Estimates, from a fitted model

ML-estimated fundamental band gap [electron volts]:
Ga2TiGeSe6: 1.3
B0.4Br0.6 (Pnnm): 4.3
CsBi2.97Ga0.03S5: 1.1
Sr4Ge3S9Cl2 (P6_3): 2.9
Y2TeSe2 (Immm): 1.9
K2In0.93CuSi2.07Se6: 2.1
AlAs0.08P0.92O4: 7.8
Sn0.47Al0.53O2: 4.7
SbHN2: 2.7
Mg2Sb: 0.50
Ag0.665Pr0.4763Ga0.1588Ge0.36S2: 2.4
Sn3GaCsO8: 3.7
B0.98Al0.02P: 2.2
Mg0.62Mn0.38SiN2 (Pna2_1): 4.1
GaSiAgS4: 3.4
FeZn2LiO4 (Pmn2_1): 2.7
Sn3Se4: 0.70
Cs4P3Pd3S15: 1.9
Ba3B0.98La0.02PO7: 5.0
Li0.1Tl0.9Ga3S5: 3.1
HfBaTe3: 0.47
Ba2Ga2S2Se2.91O0.09: 2.8
Al0.32Ga0.68As: 1.8
H1.95Al0.05: 11.6
SnMg2TeS2: 1.7
MoWSe3.8S0.2: 1.6
PbS0.2Se0.8: 0.24
CoBaLaO4: 1.7
La5As2O9Cl2.4I0.6: 4.0
K2.75Rb0.25TeH: 3.3
As3MoSeS2Cl7: 1.8
Sn0.08Cd0.92I2: 3.1